Surrogate-model predictions

We ran estimated HSE06 on a single Mg atom replacing Zr directly beside one Cu atom in an interstitial position in monoclinic ZrO2 in P21/c (remark: shallow levels aren't counted) and found that its E(+1/0) − E_VBM is 0.99 eV.

When S on the O sublattice with a single Y atom replacing Hf as its nearest neighbour in polar orthorhombic HfO2 is calculated with ML-estimated HSE06 (remark: shallow levels aren't counted), the location of ε(+3/+1) above the valence band edge is 1.6 eV.

When Sr on Y moving with a neighbouring V_Y in the -4 charge state in Y2O3 (bixbyite) is calculated with surrogate HSE06, the migration enthalpy is 2.64 eV.

When Sn on Si moving with a neighbouring V_Si in charge state +2 in SiC (4H) is calculated with ML-estimated HSE06, the diffusion barrier is 6.93 eV.

We ran ML-estimated HSE06 on B on Si's site next to interstitial N in α-quartz SiO2 and found that its binding energy at E_F = mid-gap is 1.47 eV.

We ran ML-HSE06 on P on the O site next to a Cu atom at an interstitial site in wurtzite BeO in P63mc (remark: shallow levels aren't counted) and found that its +5/+4 level, VBM-referenced is 0.12 eV.

When a complex of a F_O substitution and a K_i interstitial in rhombohedral perovskite LaAlO3 is calculated with ML-HSE06, the neutral binding energy is 0.01 eV.

When Be_Ti + V_Ti complex in the -6 charge state in rutile TiO2 is calculated with ML-HSE06, the migration energy is 1.46 eV.

We ran ML-estimated HSE06 on a nearest-neighbor pair of an O_N substitution and Fe substituting for Al in wurtzite AlN and found that its binding energy of the neutral pair is 3.11 eV.

When the nearest-neighbour pair of interstitial K and an extra O atom between lattice sites in α-Al2O3 in R-3c is calculated with estimated HSE06 (remark: shallow levels aren't counted), the transition level above valence band (+1/-1) is 3.73 eV.

When migration of interstitial Pd in BN in P63/mmc (hexagonal, charge +1) is calculated with ML-estimated r2SCAN, the migration barrier is 0.24 eV.

When Li replacing a Ga atom paired with a Ta atom occupying a Ga site in wurtzite GaN in P63mc is calculated with ML-estimated HSE06, the energy gain upon Li_Ga(-2) + Ta_Ga(+2) → Li_Ga–Ta_Ga(0) is 2.18 eV.

When migration of interstitial Sn in ZnO in P63mc (wurtzite, charge 0) is calculated with ML-HSE06, the migration enthalpy is 0.96 eV.

When the As_Ga-F_As complex in zinc-blende GaAs in F-43m is calculated with surrogate HSE06, the association energy for As_Ga(0) + F_As(0) → As_Ga–F_As(0) is 2.06 eV.

We ran ML-estimated HSE06 on the Al_Si-Au_Si complex in Si-I (remark: shallow levels aren't counted) and found that its transition level above valence band (0/-1) is 0.61 eV.

We ran ML-estimated HSE06 on a complex of a molybdenum atom occupying an indium site and sulfur on the oxygen site in c-In2O3 and found that its binding energy at E_F = the host's own trapped hole's level is -4.19 eV.